Estimated by a model fitted to DFT

crystal	case	theory	remark	result
θ-Al₂O₃	Zr_Al–Sc_Al pair	estimated hybrid DFT (HSE06)	-	binding energy (positive if they attract) (Sc_Al(0) + Zr_Al(+1) → Sc_Al–Zr_Al(+1)) 0.08 eV
monoclinic HfO₂	Crᵢ–Cd_Hf pair	ML-hybrid DFT (HSE06)	shallow levels aren't counted	transition level above valence band (-2/-3) 5.37 eV